formula  space group  method  remark  result
Sc₆WGe₂  P6̄2m, no. 189  ML-r2SCAN  -  density of states at the Fermi level 0.47 per eV per atom
Rb₄Na₂Np₃I₆Br₁₂  C2/c, no. 15  ML-r2SCAN+rVV10  -  m*_h,∥c 6 m0
Hg₂CaO₂  C2, no. 5  ML-r2SCAN  -  mean atomic volume 18 Å³ per atom
interface between RhO₂ and ZnSe (110)  -  ML-r2SCAN with HSE06 band edges  this method failed a lab check  hole injection barrier 0.7 eV
CrAl₃(BO₃)₄  R32, no. 155  ML-r2SCAN  -  band gap pressure coefficient 21 meV/GPa
MgCoF5  P21/c  ML-r2SCAN+U and HSE06  -  maximum polar LO phonon wavenumber 708 1/cm
NiIrIn₂  P3̄m1, no. 164  ML-r2SCAN+rVV10  -  cohesive energy 4.6 eV atom⁻¹
RbFePdO₄  P2/m, no. 10  ML-r2SCAN+U  -  n-type DOS effective mass 6 m0